According to ML-r²SCAN+rVV10, the hexagonal WC(10-11)/body-centered tetragonal Pa(110) interface has a Φ(WC) − Φ(Pa) of 0.66 eV. At the ML-r²SCAN+rVV10 level, the cubic VN(100)/face-centered cubic Au(100) interface shows a Φ(VN) − Φ(Au) of -1.40 eV. According to ML-r²SCAN+rVV10, the hexagonal Hf(0001)/cubic LaMg(110) interface has a Φ(Hf) − Φ(LaMg) of 1.23 eV. At the ML-r²SCAN+rVV10 level, the orthorhombic ZrPtGe(001)/tetragonal CrO2(110) interface shows a Φ(ZrPtGe) − Φ(CrO2) of -1.69 eV.